# Values estimated by a neural network (not simulated directly)

Crystal, Space group, Functional, Atomization energy per atom with SOC [eV/atom]
Hf2Nb3, Fdd2, ML-r2SCAN, 6.15
AlAu3Ca4, Pmm2, ML-r2SCAN, 3.54
NbNi5, Pmmn, ML-r2SCAN, 5.06
Au2In4Pd, Pnma, ML-r2SCAN, 3.25